Crystal & Space group & Method & Remark & Result \\
\hline
Sb$_2$Te$_3$(0001)/ZrMo$_2$O$_8$(20-1) interface & - & ML-r2SCAN+rVV10 & this method failed a lab check & work of separation (WoS) 0.25 J/m2 \\
Si–Ti–O–N glass (35.4 at.% Si, 3.1 at.% Ti, 30.8 at.% O and 30.8 at.% N) & - & ML-r2SCAN with HSE06's shift & a learned potential made the glass; this method failed a lab check & predicted optical band gap (Tauc) 3.60 eV \\
cubic Co3 Mg1 Se1(111) surface & Pm-3m & ML-r2SCAN meta-GGA & - & work function φ 4.38 eV \\
Sn(100) on LaAlO3(10−14) (rhombohedral perovskite structure) & - & ML-r2SCAN+rVV10 with HSE06 band edges & - & electron barrier height 1.38 eV \\